Task: estimate the ML-r²SCAN+U result for the (0001) surface plane of InLuVF$_{6}$ in P312 (from the bulk band edges).
Answer: ionization energy 4.34 eV

Q: What does ML-r²SCAN give for W3Lu on amorphous SiO2 (remark: a learned potential made the glass; this method failed a lab check)?
A: The effective work function is 3.56 eV.

Q: What does ML-r²SCAN give for ScPt on CdSe(10-10)?
A: The interface energy is -0.32 J/m².

Q: What does ML-GGA-PBEsol give for Cs$_{2}$KPuO$_{5}$ in Immm?
A: The bulk modulus is 40.2 GPa.